# Predictions of a model fitted to DFT

[ML-HSE06 + SOC] InxGa1−xAs (x = 0.9375)/Al0.875Ga0.125As0.125Sb0.875 heterojunction, pseudomorphic on GaSb(001) (remark: this method failed a lab check): valence-band edge of In0.9375Ga0.0625As above that of Al0.875Ga0.125As0.125Sb0.875 = -0.16 eV
[ML-HSE06 + SOC] MgS0.5Se0.4375Te0.0625/GaP heterojunction, pseudomorphic on In0.375Al0.625As(001) (remark: this method failed a lab check): valence-band edge of MgS0.5Se0.4375Te0.0625 above that of GaP = -1.41 eV